Surrogate-model predictions

Compound & Space group & System & Method & Remark & Result \\
\hline
zinc-blende BAs & - & Cd on B moving with a neighbouring V_B with charge 0 & ML-predicted r2SCAN & - & activation energy for migration 3.74 eV \\
HfO2 & Pca21 & tungsten in place of one hafnium atom beside sulfur in place of one oxygen atom & ML-HSE06 & - & binding energy at E_F = the host's own trapped hole's level -1.92 eV \\
wurtzite GaN & P63mc & 1NN complex of the Cl-on-N substitution with substitutional Re on the Ga site & ML-predicted HSE06 & shallow levels aren't counted & charge transition level (+4/+3) below the conduction band minimum 2.6 eV \\
aluminum nitride & - & complex formed by the K interstitial and the vanadium interstitial & surrogate HSE06 hybrid DFT & - & Eb (positive if bound) for neutral defects 1.52 eV \\
TaN & P-6m2 & vacancy-mediated W diffusion, WC-type, on N's site, paired with a vacancy of N & ML-r2SCAN & - & kinetic barrier to long-range diffusion 4.78 eV \\
zinc-blende GaP & F-43m & F on P's site next to interstitial P & estimated HSE06 & - & binding energy (positive if they attract) (Fermi level at mid-gap) 2.49 eV \\
α-quartz SiO2 & - & extra, interstitial H atom next to a K interstitial & ML-HSE06 & - & association energy for H_i(+1) + K_i(+1) → H_i–K_i(+2) -0.99 eV \\
bulk hexagonal BN & - & Fe_i interstitial beside lutetium replacing a boron atom & ML-predicted HSE06 & shallow levels aren't counted & position of the +2/+1 level above the VBM 0.97 eV \\
carbon (C) & Fd-3m, no. 227 & vanadium interstitial defect complexed with a Na interstitial defect & ML-predicted HSE06 hybrid DFT & shallow levels aren't counted & transition level below conduction band (+2/+1) 3.02 eV \\
4H-SiC & - & complex of Ti on the Si site and a C_i interstitial & ML-estimated HSE06 & shallow levels aren't counted & +2/+1 level, VBM-referenced 0.94 eV \\
zinc-blende GaAs & - & Cd on Ga moving with a neighbouring V_Ga in charge state -4 & estimated r2SCAN & - & migration barrier 2.05 eV \\
Sc2O3 & - & interstitially diffusing As in charge state +3, bixbyite & estimated r2SCAN & - & energy barrier for diffusion (excluding formation) 1.95 eV \\